Machine-learning estimates for known or invented materials (not first-principles results):

hexagonal DyInO₃ by ML-r2SCAN → electronic contribution to the dielectric constant 4.1
InO₁₂P₃Ti₂ in Cm by ML-HSE06 → electronic contribution to the dielectric constant 3.5
Be₃La₁₁Na₉O₂₄ in R3 by ML-r2SCAN → electronic contribution to the dielectric constant 3.6
La₄O₄S₃ in Amm2 by ML-r2SCAN → electronic contribution to the dielectric constant from r2SCAN 5.3
C₆CoN₆Rb₂ in P1 by ML-HSE06 → electronic contribution to the dielectric constant 2.3
Ba3Sr4O7 in Immm by ML-HSE06 → electronic contribution to the dielectric constant 3.5
AgF₁₄Fe₂In₂ in Pmm2 by ML-r2SCAN+U and HSE06 → electronic contribution to the dielectric constant 2.5
Al₂EuTe₄ in P4/nbm by ML-r2SCAN → electronic contribution to the dielectric constant from r2SCAN 6.9
AgGe₂Se₄Y in Fmm2 by ML-HSE06 → electronic contribution to the dielectric constant 13
K₅O₁₂P₃Te in P6₃/m by ML-HSE06 → electronic contribution to the dielectric constant 2.4
Ge₂LiO₆Sc in P1 by ML-HSE06 → electronic contribution to the dielectric constant 3.3
BaBiNaO₆W in P2₁/m by ML-HSE06 → electronic contribution to the dielectric constant 4.0